Machine-learning estimates for possibly hypothetical materials:

1. Ga3Cd12ZrO24(0 1 2) [P-1, no. 2]: ML-r²SCAN+U+rVV10 surface energy σ 0.94 J/m²
2. C23H14O3(-1 1 1) [P-1, no. 2]: ML-r²SCAN+rVV10 surface energy σ 0.13 J/m²
3. SnZnTe2(1 0 0) [Pbca, no. 61]: ML-DFT-r2SCAN surface energy σ 0.15 J/m²
4. Mn4La3Si4(3 1 0) [I-43m, no. 217]: ML-DFT-r2SCAN surface energy σ 1.27 J/m²
5. Mo5WY36O72(0 1 -1) [P-1, no. 2]: ML-DFT-r2SCAN surface energy σ 0.96 J/m²
6. Ti2Cu3NaO6(1 0 0) [C2/m, no. 12]: ML-DFT-r2SCAN surface energy σ 0.69 J/m²
7. ZnRhTi(10-12) [P-3m1, no. 164]: ML-DFT-r2SCAN surface energy σ 1.79 J/m²
8. CdSr2S3(1 1 0) [Cmc21, no. 36]: ML-r²SCAN+rVV10 surface energy σ 0.61 J/m²